Machine-learning estimates, not calculations

Within ML-r²SCAN+rVV10, TiN(100) (Fm-3m) deposited on WB<sub>2</sub>(10-12) (P6<sub>3</sub>/mmc) is found to have a work of separation of 2.61 J/m².
Within ML-r²SCAN+rVV10, F-43m TiCoSb(110) on P42/nmc HgI2(001) is found to have a work of separation of 1.52 J/m².
Within ML-r²SCAN+rVV10, P63/mmc AlTi4N3(0001) on P63/mmc Ti2GaN(10-11) is found to have a work of separation of 4.14 J/m².
Pt(111) on PtCoO2(11−20) (delafossite structure) was studied in ML-r²SCAN+rVV10 (remark: this method has passed no lab check, and failed one on pairs that react), where its work of separation equals 2.46 J/m².
Within ML-r²SCAN+rVV10, Ti<sub>5</sub>Te<sub>4</sub>(100) (I4/m) deposited on ZrSiS(001) (P4/nmm) is found to have a work of separation of 0.28 J/m².
Tm(10-11) (P6<sub>3</sub>/mmc) deposited on Co<sub>2</sub>MnSi(111) (Fm-3m) was studied in ML-r²SCAN+rVV10, where its work of separation equals 4.16 J/m².
Within ML-r²SCAN+rVV10, Co(10-10) (P6<sub>3</sub>/mmc) deposited on Co<sub>2</sub>FeAl(100) (Fm-3m) is found to have a work of separation of 4.45 J/m².
Within ML-r²SCAN+rVV10, LaZn<sub>5</sub>(10-10) (P6/mmm) deposited on FeCo(110) (Pm-3m) is found to have a work of separation of 3.23 J/m².
Within ML-r²SCAN+rVV10, the Ir(001)–CaF<sub>2</sub>(110) (fluorite structure) interface (remark: this method failed a lab check: a work of adhesion's change between two substrates) is found to have a work of separation of 0.65 J/m².
Within ML-r²SCAN+rVV10, ScAl<sub>3</sub>(110) (Pm-3m) deposited on FeRh(100) (Pm-3m) is found to have a work of separation of 3.9 J/m².
Co<sub>2</sub>MnSi(110) (Fm-3m) deposited on K<sub>2</sub>SnCl<sub>6</sub>(110) (Fm-3m) was studied in ML-r²SCAN+rVV10 (remark: this method failed a lab check: work of separation), where its work of separation equals 1.09 J/m².
Within ML-r²SCAN+rVV10, MgO(100) (Fm-3m) deposited on TaRuSb(110) (F-43m) is found to have a work of separation of 0.97 J/m².
P63/mmc Cr2AlC(0001) on Pm-3m FeCo(110) was studied in ML-r²SCAN+rVV10, where its work of separation equals 5.58 J/m².
Within ML-r²SCAN+rVV10, Im-3m K(111) on Fm-3m BaO(100) (remark: this method failed a lab check: work of separation) is found to have a work of separation of 0.2 J/m².
Within ML-r²SCAN+rVV10, NbAu<sub>2</sub>(10-10) (P6/mmm) deposited on ThS<sub>2</sub>(001) (Pnma) (remark: this method failed a lab check: work of separation) is found to have a work of separation of 2.23 J/m².
Within ML-r²SCAN+rVV10, TiC(100) (Fm-3m) deposited on PtSn(10-10) (P6<sub>3</sub>/mmc) is found to have a work of separation of 1.36 J/m².
Within ML-r²SCAN+rVV10, Co<sub>2</sub>B(101) (I4/mcm) deposited on Cu(111) (Fm-3m) is found to have a work of separation of 3.47 J/m².
Within ML-r²SCAN+rVV10, Fe<sub>3</sub>O<sub>4</sub>(100) (Fd-3m) deposited on ScAs(100) (Fm-3m) is found to have a work of separation of 1.51 J/m².
Within ML-r²SCAN+rVV10, CrSBr(001) (Pmmn) deposited on Na<sub>2</sub>HgO<sub>2</sub>(001) (I4/mmm) is found to have a work of separation of 0.25 J/m².
Within ML-r²SCAN+rVV10, Li<sub>3</sub>As(0001) (P6<sub>3</sub>/mmc) deposited on Al<sub>4</sub>C<sub>3</sub>(0001) (R-3m) is found to have a work of separation of 0.66 J/m².
Within ML-r²SCAN+rVV10, Fm-3m Cu(110) on I-42d AgInSe2(103) (remark: this method failed a lab check: work of separation) is found to have a work of separation of 1.69 J/m².
NdSb(100) (Fm-3m) deposited on YB<sub>4</sub>(001) (P4/mbm) was studied in ML-r²SCAN+rVV10, where its work of separation equals 2.01 J/m².
Within ML-r²SCAN+rVV10, I4/mmm Bi2O2Se(103) on P4mm BaTiO3(110) is found to have a work of separation of 1.07 J/m².
Si<sub>3</sub>Ge(210) (P-4m2) [diamond structure (310)] deposited on MgB<sub>4</sub>(001) (Pnma) was studied in ML-r²SCAN+rVV10, where its work of separation equals 2.37 J/m².
SiC(110) (F-43m) deposited on CaNb<sub>2</sub>O<sub>4</sub>(010) (Pbcm) was studied in ML-r²SCAN+rVV10, where its work of separation equals 1.27 J/m².
Ti<sub>3</sub>AlC<sub>2</sub>(0001) (P6<sub>3</sub>/mmc) deposited on Cu<sub>2</sub>ZnSiTe<sub>4</sub>(103) (I-42m) was studied in ML-r²SCAN+rVV10 (remark: this method failed a lab check: work of separation), where its work of separation equals 2.92 J/m².
Pt(100) (Fm-3m) deposited on LaCuOS(001) (P4/nmm) was studied in ML-r²SCAN+rVV10 (remark: this method failed a lab check: work of separation), where its work of separation equals 2.67 J/m².
Within ML-r²SCAN+rVV10, CaF<sub>2</sub>(111) (Fm-3m) deposited on RbLuS<sub>2</sub>(0001) (R-3m) is found to have a work of separation of 0.19 J/m².
Within ML-r²SCAN+rVV10, Au(111) (Fm-3m) deposited on NbGa<sub>3</sub>(001) (I4/mmm) is found to have a work of separation of 2.58 J/m².
Within ML-r²SCAN+rVV10, Pd(110) (Fm-3m) deposited on ZnGeAs<sub>2</sub>(100) (I-42d) (remark: this method failed a lab check: work of separation) is found to have a work of separation of 2.95 J/m².
the Ti(0001)–ZrO<sub>2</sub>(111) (baddeleyite structure) interface was studied in ML-r²SCAN+rVV10 (remark: this method failed a lab check: a work of adhesion's change between two substrates), where its work of separation equals 2.8 J/m².
NiAl(110) (Pm-3m) deposited on NbN(10-10) (P-6m2) was studied in ML-r²SCAN+rVV10, where its work of separation equals 2.16 J/m².